Estimates from a network trained on simulations for materials that may not exist

At the ML-r2SCAN+rVV10 level, amorphous Zr47Hf29Ta24 oxide (remark: a learned potential made the glass) shows a Young's modulus of 130 GPa. According to ML-r2SCAN+rVV10, amorphous S70Zn30 oxide (remark: a learned potential made the glass) has a Young's modulus of 45 GPa. At the ML-r2SCAN+rVV10 level, amorphous Si77Pr23 oxide (remark: a learned potential made the glass) shows a Young's modulus of 68 GPa. At the ML-r2SCAN+rVV10 level, amorphous Zr39H50N11 at 2.176 g/cm³ (remark: a learned potential made the glass) shows a Young's modulus of 137 GPa. According to ML-r2SCAN+rVV10, a-Sn–Ge–S (42 at.% Sn, 19 at.% Ge and 39 at.% S) (remark: a learned potential made the glass) has a Young's modulus of 37 GPa. According to ML-r2SCAN+rVV10, amorphous Mg79Ti17La4 oxide (remark: a learned potential made the glass) has a Young's modulus of 121 GPa. According to ML-r2SCAN+rVV10, a-CaLiOx (Ca:Li = 63:37) (remark: a learned potential made the glass) has a Young's modulus of 68 GPa. At the ML-r2SCAN+rVV10 level, amorphous Hf oxynitride with 62% N (remark: a learned potential made the glass) shows a Young's modulus of 168 GPa. According to ML-DFT (r2SCAN), Co–Ta–B metallic glass (83 at.% Co, 12 at.% Ta and 5 at.% B) (remark: a learned potential made the glass; the modulus is about 15% above a fully relaxed glass's) has a Young's modulus of 165 GPa. At the ML-DFT (r2SCAN) level, Fe–Ta–B metallic glass (67 at.% Fe, 7 at.% Ta and 26 at.% B) (remark: a learned potential made the glass; the modulus is about 15% above a fully relaxed glass's) shows a Young's modulus of 192 GPa. At the ML-r2SCAN+rVV10 level, amorphous calcium tin zinc oxide (Sn/(Ca+Sn+Zn) = 0.15, Zn/(Ca+Sn+Zn) = 0.06) (remark: a learned potential made the glass) shows a Young's modulus of 79 GPa. At the ML-r2SCAN+rVV10 level, a-Ge–Te–Se (39 at.% Ge, 29 at.% Te and 32 at.% Se) (remark: a learned potential made the glass) shows a Young's modulus of 22 GPa. At the ML-DFT (r2SCAN) level, a-Zr–Mo–Cu–N (67 at.% Zr, 18 at.% Mo, 5 at.% Cu and 10 at.% N) (remark: a learned potential made the glass; the modulus is about 15% above a fully relaxed glass's) shows a Young's modulus of 92 GPa. According to ML-r2SCAN+rVV10, a-B-Si-O-N (cation ratio B:Si = 53:47, N/(N+O) = 0.38) (remark: a learned potential made the glass) has a Young's modulus of 83 GPa. At the ML-DFT (r2SCAN) level, La–Si–B metallic glass (87 at.% La, 5 at.% Si and 8 at.% B) (remark: a learned potential made the glass; the modulus is about 15% above a fully relaxed glass's) shows a Young's modulus of 29 GPa. According to ML-r2SCAN+rVV10, amorphous Hf82Ta12Ba6 oxide (remark: a learned potential made the glass) has a Young's modulus of 133 GPa. At the ML-r2SCAN+rVV10 level, a-ScHfPbOx (Sc:Hf:Pb = 66:17:17) (remark: a learned potential made the glass) shows a Young's modulus of 108 GPa. According to ML-r2SCAN+rVV10, a-Si-Al-B-O-N (cation ratio Si:Al:B = 62:22:16, N/(N+O) = 0.44) (remark: a learned potential made the glass) has a Young's modulus of 143 GPa. At the ML-r2SCAN+rVV10 level, amorphous Hf59Si27Ga14 oxide (remark: a learned potential made the glass) shows a Young's modulus of 115 GPa. At the ML-r2SCAN+rVV10 level, a-SnInMgOx (Sn:In:Mg = 41:39:20) (remark: a learned potential made the glass) shows a Young's modulus of 120 GPa. At the ML-r2SCAN+rVV10 level, a-Al-Si-Sr-O-N (cation ratio Al:Si:Sr = 75:14:11, N/(N+O) = 0.19) (remark: a learned potential made the glass) shows a Young's modulus of 137 GPa. According to ML-r2SCAN+rVV10, amorphous Zr42Si29Al29 oxide (remark: a learned potential made the glass) has a Young's modulus of 112 GPa. According to ML-r2SCAN+rVV10, amorphous Fe40Na32B28 oxide (remark: a learned potential made the glass) has a Young's modulus of 51 GPa. At the ML-r2SCAN+rVV10 level, amorphous Al10Se90 (remark: a learned potential made the glass) shows a Young's modulus of 14 GPa. At the ML-r2SCAN+rVV10 level, amorphous C49H51 at 1.693 g/cm³ (remark: a learned potential made the glass) shows a Young's modulus of 86 GPa. At the ML-r2SCAN+rVV10 level, amorphous Ge41Sb11S48 (remark: a learned potential made the glass) shows a Young's modulus of 33 GPa. According to ML-r2SCAN+rVV10, a-HfNbSiOx (Hf:Nb:Si = 54:27:19) (remark: a learned potential made the glass) has a Young's modulus of 104 GPa. At the ML-r2SCAN+rVV10 level, amorphous Mg79Si13B8 oxide (remark: a learned potential made the glass) shows a Young's modulus of 116 GPa. According to ML-DFT (r2SCAN), amorphous Mo67B15Co8Hf10 (remark: a learned potential made the glass; the modulus is about 15% above a fully relaxed glass's) has a Young's modulus of 176 GPa. At the ML-r2SCAN+rVV10 level, a-InZnWOx (In:Zn:W = 53:40:7) (remark: a learned potential made the glass) shows a Young's modulus of 99 GPa. At the ML-r2SCAN+rVV10 level, amorphous Ta69Hf31 oxide (remark: a learned potential made the glass) shows a Young's modulus of 105 GPa. According to ML-r2SCAN+rVV10, amorphous hafnium titanium aluminum oxide (Ti/(Hf+Ti+Al) = 0.16, Al/(Hf+Ti+Al) = 0.06) (remark: a learned potential made the glass) has a Young's modulus of 147 GPa.